Estimated by a model fitted to DFT

Formula  Space group  Case  Theory  Remark  Result
α-Al2O3  R-3c  C on O's site next to interstitial K  ML-estimated HSE06  shallow levels aren't counted  0/-1 level relative to the VBM 4.68 eV
m-HfO2  -  N_O-Na_i pair  surrogate HSE06  shallow levels aren't counted  transition level for +6/+5 relative to the VBM 0.5 eV
wurtzite GaN  P63mc  nearest-neighbor pair of an yttrium atom occupying a gallium site and manganese on the gallium site  ML-HSE06  shallow levels aren't counted  thermodynamic charge transition level (+2/+1) from the valence band 0.39 eV
zinc-blende GaSb  F-43m  Zr_Ga-Co_i complex  estimated HSE06  -  E_B (neutral) 0.11 eV
diamond cubic Si  Fd-3m  Co_i defect and N on the Si sublattice on neighbouring sites  surrogate HSE06  -  stabilization energy of the pair in N_Si(-1) + Co_i(+1) → N_Si–Co_i(0) 1.57 eV
beta-Ga2O3  C2/m  P on the Ga site paired with an extra, interstitial H atom  ML-HSE06  -  reaction energy gain for P_Ga(0) + H_i(+1) → P_Ga–H_i(+1) 0.85 eV
HfSiO4  I41/amd  Se migration by the interstitial mechanism, zircon-type, charge +2  ML-predicted r2SCAN  -  kinetic barrier to long-range diffusion 0.93 eV
wurtzite BeO  -  Br occupying one O site immediately neighbouring Br at a site normally held by O  ML-predicted HSE06  -  binding energy (positive if they attract) (between neutral defects) 2.18 eV
monoclinic ZrO2  P21/c  S_O-O_i pair  ML-predicted HSE06  shallow levels aren't counted  thermodynamic charge transition level (+2/0) from the valence band 2.54 eV
fluorite CaF2  -  Ag on Ca's site next to In on Ca's site  estimated HSE06  shallow levels aren't counted  energy of the 0/-2 transition above the valence band top 7.99 eV
InGaZnO4  P2/m  Be_Ga-I_O complex, an ordered alloy  estimated HSE06  shallow levels aren't counted  energy of the +1/0 transition above the valence band top 0.98 eV
germanium  -  Cu_Ge substitutional defect next to a single C atom replacing Ge  estimated HSE06  -  binding energy (positive if they attract) (between neutral defects) 0.36 eV
Al  Fm-3m  Lu substituting Al and migrating via a Al vacancy, fcc  ML-estimated r2SCAN  -  rate-limiting migration barrier 1.34 eV
4H-SiC  -  complex of chlorine replacing a carbon atom and indium on the carbon site  surrogate HSE06  -  pair binding energy (Cl_C(+3) + In_C(0) → Cl_C–In_C(+3)) 0.42 eV
MgO  Fm-3m  +1 state of interstitial Fe atoms, rock-salt  ML-estimated r2SCAN  -  migration barrier 0.27 eV
bulk hexagonal BN  -  N on B's site next to Y on B's site  ML-predicted HSE06  -  binding energy (attraction positive) for N_B(-1) + Y_B(0) → N_B–Y_B(-1) 2.18 eV